Neural-network predictions for possibly hypothetical materials (not first-principles results).

compound  symmetry  system  method  remark  result
NbH2/AlP (001) contact  -  -  ML-r²SCAN with HSE06 band edges  this method failed a lab check  n-type Schottky barrier height 0.56 eV
Ag2CaGeSe4  I-4  -  ML-GW (G₀W₀@HSE06)  -  estimated Eg 2.18 eV
Gd3Si5/F-terminated diamond (110) contact  -  -  ML-r²SCAN with HSE06 band edges  this method failed a lab check; 4f levels left out  n-type Schottky barrier height 0.73 eV
tetragonal Ni3P (100) on top of trigonal MgI2 (0001)  -  -  ML-r²SCAN+rVV10  this method failed a lab check  work of separation W_sep 0.48 J/m^2
As2Te2Se  R-3m  selenium-on-arsenic antisite defect  ML-HSE06  further charges may be stable  (0/−1) acceptor level above the valence band 0.42 eV
LiCaYMg3N4  C2/m  -  ML-HSE06  -  estimated Eg 3.09 eV
CsCeCrF6  Imma  -  ML-HSE06  -  estimated Eg 3.28 eV
Ho18Tl2As15Br4  Cmmm  -  ML-r²SCAN+rVV10  -  enthalpy of formation -1.67 eV atom⁻¹